Estimates for ideal, clean interfaces

Crystal  Method  Remark  Ideal work of separation [J/m^2]
Pm-3m YbIn(110) on Pm-3n Mo3Ge(100)  estimated r2SCAN+rVV10  -  2.67
antimony(0001)–magnesium oxide (110) (rock salt structure) interface  estimated r2SCAN+rVV10  this method failed a lab check: a work of adhesion's change between two substrates  0.54
germanium(111) on potassium selenide (111)  estimated r2SCAN+rVV10  -  0.44
rubidium calcium fluoride (100) on copper(I) chloride (110)  estimated r2SCAN+rVV10  -  0.23
gallium phosphate (10-10) on trigonal silica(10-10)  estimated r2SCAN+rVV10  -  2.47
lutetium stannate (110) on cadmium cyanamide (01-12)  estimated r2SCAN+rVV10  -  1.03
aluminum fluoride (10-14) on beryllium sulfide (110)  estimated r2SCAN+rVV10  -  1.11
Im-3m Nb(110) on P-421m AgYTe2(001)  estimated r2SCAN+rVV10  this method failed a lab check: work of separation  1.77
nickel disilicide (110) on Cu3Au(111)  estimated r2SCAN+rVV10  -  2.58
P6/mmm ZrB2(0001) on 6H SiC(0001)B  estimated r2SCAN+rVV10  this method failed a lab check: work of separation  6.19
NdCuS2(001) on Na2HgO2(110)  estimated r2SCAN+rVV10  -  0.65
I4/mcm CuAl2(211) on F-43m ScPtSb(110)  estimated r2SCAN+rVV10  this method failed a lab check: work of separation  2.08